# Neural-network predictions for real and hypothetical materials (not first-principles results)

[ML-r²SCAN+rVV10 with HSE06 band edges] InSbF4 (P21/c), F on the Sb site (F_Sb) (remark: further charges may be stable): transition level above valence band (+1/0) = 0.8 eV
[ML-r2SCAN] ScIn3/Ge(110) interface: interface energy = 0.5 J/m²
[ML-HSE06+SOC] In0.1875Ga0.8125As0.3125Sb0.6875/In0.875Al0.125As0.75Sb0.25 on AlSb(001) (remark: this method failed a lab check): hole barrier from the first layer into the second = 0.4 eV
[ML-r²SCAN+rVV10] two-layer TlFeI (remark: this method failed a lab check): work of separation = 0.29 J/m²
[ML-r²SCAN+rVV10 with HSE06 band edges] TaRu(101) on top of BeO(10-10) (remark: this method failed a lab check): electron barrier = 4.8 eV
[ML-r²SCAN+rVV10 with HSE06 band edges] Cs3As (P63/mmc), Se on As's site (remark: further charges may be stable): transition level above valence band (+1/0) = 0.5 eV
[ML-r2SCAN] Y3Zn2In2 (C2/m): formation energy = -0.5 eV/atom
[ML-r2SCAN] Mg2GeO4 (P4122), Mg and Ge on each other's sites, charge: 0: energy to exchange two nearby atoms = 1.2 eV
[ML-r2SCAN] Ca3Si on amorphous HfO2 (remark: a learned potential made the glass): unrelaxed work of separation = 2.9 J/m²
[ML-HSE06] ZrTeO (P63mc): estimated band gap = 0.6 eV
[ML-r²SCAN+rVV10] Rb2La5Ga2Te6 (P63mc): bulk modulus = 40 GPa
[ML-r²SCAN+rVV10] Pa18Sb11Te31 (P3m1): formation energy = -0.9 eV/atom
[ML-r²SCAN+rVV10] amorphous Al45Si30Mg19Ba6 oxynitride with 46% N (remark: a learned potential made the glass): Young's modulus = 150 GPa
[ML-r²SCAN+rVV10] (10-1)-oriented rubidium trifluoromethoxide surface (P21/c): ionization energy = 7.7 eV
[ML-r2SCAN] Y2Ir4CuP3 (P-4m2): phonon-limited resistivity at 300 K = 52 μΩ cm
[ML-r2SCAN] (120)-oriented NbCo2B2 surface (Pmc21): surface energy = 3.0 J/m2
[ML-r2SCAN] (120)-oriented Ca2Al3 surface (Fdd2): surface energy = 0.9 J/m2
[ML-r²SCAN+rVV10] ordered ScSb0.5P0.5 (R-3m): bulk modulus = 87 GPa
[ML-r²SCAN+U] KYNiF6 (P42nm): bulk modulus = 59 GPa
[ML-r²SCAN+rVV10 with HSE06 band edges] Tb(0001) on top of cubic PbTiO3(100) (remark: this method failed a lab check; 4f levels left out): electron barrier = 0.1 eV
[ML-r2SCAN] Ca3Mg2Zn (P4/mmm): formation energy = -0.1 eV/atom
[an ML model of a learned potential] amorphous Si0.67Sr0.33O1.52N0.1: density = 3.1 g/cm³
[ML-r2SCAN] Al2PdIn (I4/mmm): formation energy = -0.3 eV/atom
[ML-r2SCAN] amorphous Fe79B12Co9 (remark: a learned potential made the glass; the modulus is about 15% above a fully relaxed glass's): Young's modulus = 160 GPa